a Pt3Si/3C-SiC(110) stack was studied in ML-r²SCAN with HSE06 band edges (remark: this method failed a lab check), where its n-type barrier height equals 0.57 eV.
CaMg2 on GaN(000-1) was studied in ML-r²SCAN with HSE06 band edges (remark: this method failed a lab check), where its n-type barrier height equals 0.61 eV.
Within ML-r²SCAN with HSE06 band edges, a Mg2Y/6H-SiC(000-1) stack (remark: this method failed a lab check) is found to have an n-type barrier height of 1.40 eV.
Within ML-r²SCAN with HSE06 band edges, an YPb3/Si(111) stack (remark: this method failed a lab check) is found to have an n-type barrier height of 0.30 eV.
a TaN/GaN(0001) stack was studied in ML-r²SCAN with HSE06 band edges (remark: this method failed a lab check), where its n-type barrier height equals 0.57 eV.
Within ML-r²SCAN with HSE06 band edges, TiRe on Ga2AsP(110) (remark: this method failed a lab check) is found to have an n-type barrier height of 0.92 eV.
a CoSi2/ZnO(0001) stack was studied in ML-r²SCAN with HSE06 band edges (remark: this method failed a lab check), where its n-type barrier height equals -0.80 eV.
a MoSi2/H-terminated diamond(111) stack was studied in ML-r²SCAN with HSE06 band edges (remark: this method failed a lab check), where its n-type barrier height equals 4.83 eV.
Within ML-r²SCAN with HSE06 band edges, a HfNi2Ga/diamond(111) stack (remark: this method failed a lab check) is found to have an n-type barrier height of 4.19 eV.
NiAs2 on AlGaAs2(001) was studied in ML-r²SCAN with HSE06 band edges (remark: this method failed a lab check), where its n-type barrier height equals 1.11 eV.
Within ML-r²SCAN with HSE06 band edges, Mo3P on ZnO(10-10) (remark: this method failed a lab check) is found to have an n-type barrier height of -0.01 eV.
Within ML-r²SCAN with HSE06 band edges, a ZrNi/GaN(0001) stack (remark: this method failed a lab check) is found to have an n-type barrier height of 0.68 eV.
Within ML-r²SCAN with HSE06 band edges, a Mg2La/H-terminated diamond(111) stack (remark: this method failed a lab check) is found to have an n-type barrier height of 4.13 eV.
a Nb3Rh/AlN(0001) stack was studied in ML-r²SCAN with HSE06 band edges (remark: this method failed a lab check), where its n-type barrier height equals 2.70 eV.
a Nb3Ge/AlGaSb2(001) stack was studied in ML-r²SCAN with HSE06 band edges (remark: this method failed a lab check), where its n-type barrier height equals 0.55 eV.
a PdAs2/InGaP2(001) stack was studied in ML-r²SCAN with HSE06 band edges (remark: this method failed a lab check), where its n-type barrier height equals 1.06 eV.